Wherever a method is named below, the value is a machine-learned estimate of what it would give, not a calculation or measurement. Some random noise has been added.

With exchange and correlation described by surrogate HSE06, the pair binding energy for Ga substituting for Zr and the Co interstitial side by side in monoclinic ZrO2 (remark: all defects neutral) is 4.32 eV.
In the surrogate HSE06 description of a pair of adjacent defects in C comprising interstitial Ag and a single Ag interstitial, the pairing energy (isolated neutral defects minus neutral pair, positive if bound) is 2.8 eV.
With exchange and correlation described by surrogate HSE06, the binding energy (energy released when two neutral defects form a neutral pair) for a defect pair in bulk 2H-WSe2 with a single Ti interstitial next to substitutional P on the Se site is about 2.25 eV.
The table lists the surrogate HSE06 pair binding energy for the V_O defect next to Mo at a site normally held by Be in wurtzite BeO (remark: all defects neutral) as 1.4 eV.
Q: What is the surrogate HSE06 pair stabilization energy (energy saved by combining two neutral defects into a neutral complex) for the first-neighbour pair formed by the Cu adatom and the Fe adatom in monolayer WS2? A: 1.1 eV.
When F on the Mo sublattice adjacent to one B atom adsorbed on the sheet in monolayer MoTe2 is treated with surrogate HSE06, the complex binding energy (sum of the two neutral formation energies minus that of the neutral pair) is 2.5 eV.
As for Ru at an interstitial site as a nearest neighbour of one N atom in place of a host S atom in zinc-blende ZnS, the neutral-state binding energy with surrogate HSE06 comes out at 3.65 eV.
As for a pair of adjacent defects in ZrSiO4 comprising a single Nb interstitial and an interstitial B atom, the pair stabilization energy (energy saved by combining two neutral defects into a neutral complex) with surrogate HSE06 comes out at 1.27 eV.
Surrogate HSE06 puts the pair binding energy (neutral charge states, negative if unbound) for the Nb_Al substitutional defect and one Cl atom in place of a host O atom side by side in LaAlO3 (R-3c) at -0.7 eV.
For the pair binding strength (energy by which the neutral pair lies below its separate neutral constituents) for the V_Si defect and the Li-on-Si substitution in adjacent positions in the 3C-SiC lattice, the surrogate HSE06 value is 2.3 eV.
For a system consisting of one Pd atom in an interstitial position immediately neighbouring an interstitial B atom in fluorite CaF2, the surrogate HSE06 pair binding energy (energy of the isolated neutral defects minus that of the neutral pair) is 3.50 eV.
As for monolayer MoS2 containing the Si-on-S substitution and substitutional Sn on the Mo site as nearest neighbours (remark: all defects neutral), the pairwise binding energy with surrogate HSE06 comes out at about 1.0 eV.
With surrogate HSE06, the binding energy (drop in energy from two distant neutral defects to one neutral pair) for monolayer WSe2 with Cu occupying one W site sitting right next to Ti substituting for W is about 0.6 eV.
